# ML estimates for real and hypothetical materials

ML-DFT-r2SCAN gives KNaBa2Ti2Ta2N8 [P4/nmm] a formation energy of -1.32 eV/atom. ML-r²SCAN+rVV10 predicts that B16AsH22Pb [C2] has a formation energy of -0.08 eV/atom. ML-DFT-r2SCAN gives IrCoGa4Mn2 [I4/mmm] a formation energy of -0.27 eV/atom. ML-DFT-r2SCAN gives Au15Al6Sc10Mg4 [P-1] a formation energy of -0.76 eV/atom.